Rough figures, taken from calculations and perturbed at random

approximate r²SCAN gives interstitial ruthenium (Ru_i) diffusion in cubic boron nitride (BN) in F-43m (zinc-blende, charge state +2) a migration barrier in all three dimensions of 3.57 eV.
approximate HSE06 predicts that the zinc-fluorine pair (Zn_In–F_O) in cubic indium(III) oxide has an E_bind for Fermi level in the middle of the gap (energy released on pairing) of 0.57 eV.
approximate HSE06 gives interstitial gold (Au_i) diffusion in cubic zinc sulphide (ZnS) in F-43m (zinc-blende, charge state +1) a migration barrier in all three dimensions of 0.72 eV.
approximate HSE06 predicts that the yttrium-scandium pair (Y_Zr–Sc_Hf) in monoclinic ordered Hf0.5Zr0.5O2 in Pc (modeled as an ordered alloy) (remark: the host may rearrange around Sc_Hf–Y_Zr(+2); the host may rearrange around Sc_Hf–Y_Zr(+1)) has a double donor level (+2/+1) below Ec of 5.11 eV.